compound & symmetry & functional & effective mass of a hole (m*$_{h}$) [m₀] \\
\hline
orthorhombic Ba$_{5}$GeBi$_{2}$ & Pnma, #62 & ML-r2SCAN+rVV10 & 1.2 \\
monoclinic NaAsTa$_{2}$O$_{8}$ & C2/m, #12 & ML-r²SCAN & 2.6 \\
orthorhombic LiBiMgO$_{4}$ & Imma, #74 & ML-r²SCAN & 3.1 \\
triclinic H$_{14}$SiC$_{4}$O$_{2}$F$_{6}$ & P$\bar{1}$, #2 & ML-r2SCAN+rVV10 & 15 \\
orthorhombic Sr$_{5}$P$_{2}$OS & Cmc2$_{1}$, #36 & ML-r2SCAN+rVV10 & 0.7 \\
rhombohedral ZnTi$_{2}$O$_{6}$ & R$\bar{3}$c, #167 & ML-r²SCAN & 1.8 \\
trigonal K$_{3}$Mg$_{2}$VCl$_{6}$F$_{3}$ & P$\bar{3}$m1, #164 & ML-r2SCAN+U & 27 \\
OTe & Fddd & ML-r2SCAN+rVV10 & 0.7 \\
monoclinic Ag$_{2}$MgSiSeS$_{3}$ & Cm, #8 & ML-r²SCAN & 1.2 \\
trigonal BaMoHfO$_{6}$ & P312, #149 & ML-r²SCAN & 2.1 \\
monoclinic Mg$_{2}$Al$_{4}$InTe$_{4}$AsSe$_{4}$ & P2, #3 & ML-r2SCAN+rVV10 & 0.9 \\
RbPH4 & Cmcm & ML-r²SCAN & 1.0 \\
rhombohedral CaCd(CO$_{3}$)$_{2}$ & R$\bar{3}$, #148 & ML-r²SCAN & 3 \\
Tl2BaNpF8 & Pmmm & ML-r²SCAN & 12 \\
RbDyO2 & R-3m & ML-r²SCAN & 2.2 \\
triclinic K$_{10}$Mn$_{2}$Cr$_{3}$In$_{3}$Mo$_{3}$Cl$_{34}$ & P$\bar{1}$, #2 & ML-r2SCAN+U+rVV10 & 7 \\